ML estimates for real and hypothetical materials:

Task: estimate the ML-r²SCAN result for the Ba11Sr4PdO16(001) surface in I4/mmm, #139.
Answer: surface energy γ 0.4 J m-2

Task: estimate the ML-r²SCAN result for MgCd2Te3 in Imm2.
Answer: average lattice thermal conductivity κL at 300 K without isotope scattering (Boltzmann transport equation, r2SCAN) 5 W/mK

Task: estimate the ML-r2SCAN+rVV10 with HSE06 band edges result for YOF (0001)/SiC2N4 (110).
Answer: VBO (YOF relative to SiC2N4) -0.3 eV

Task: estimate the ML-r2SCAN+rVV10 result for HfSe2 monolayer supported on TaN (100).
Answer: unrelaxed interfacial cleavage energy 1.5 J m-2

Task: estimate the ML-r2SCAN with HSE06 band edges result for a Mg atom occupying an Al lattice site in AlCu2F7 in Pm-3m, #221 (at the defect's most favorable μ limit) (remark: further charges may be stable).
Answer: formation energy ΔEf with the Fermi level at the center of the bandgap 0.2 eV

Task: estimate the ML-r²SCAN result for the (01-12) surface of Zr8MgTi9B36 in R-3m.
Answer: E_vac − EF 4.1 eV

Task: estimate the ML-r²SCAN result for La5Si3/AlGaSb2 (110).
Answer: interfacial energy -0.9 J m-2

Q: What does ML-r2SCAN+rVV10 with HSE06 band edges give for Rh (001)/4H-type SiC (11−20)?
A: The Schottky barrier Φn is 1.8 eV.